ML-r²SCAN+U and HSE06 predicts that triclinic Sn2VNbCa2O10 (P-1) has an electronic polarizability of 23.8 Å³ per formula unit.
ML-DFT-r2SCAN predicts that rhombohedral lithium iodate (LiIO3) (R3c) has an electronic polarizability of 7.1 Å³ per formula unit.
ML-DFT-r2SCAN gives monoclinic Bi2NdNa3P12O36 (C2/c) an electronic polarizability of 44.6 Å³ per formula unit.
ML-r²SCAN+U and HSE06 predicts that monoclinic zinc zirconate (ZnZrO3) (P21) has an electronic polarizability of 7.2 Å³ per formula unit.
ML-DFT-HSE06 gives orthorhombic Sc3TmO6 (Ibca) an electronic polarizability of 14.2 Å³ per formula unit.
ML-DFT-HSE06 gives orthorhombic AlScP2S8 (P222) an electronic polarizability of 36.0 Å³ per formula unit.
ML-DFT-HSE06 predicts that CdGaCuHgSe4 (P-1) has an electronic polarizability of 33.4 Å³ per formula unit.
ML-DFT-HSE06 gives K2MgO2 (I4/mmm) an electronic polarizability of 6.9 Å³ per formula unit.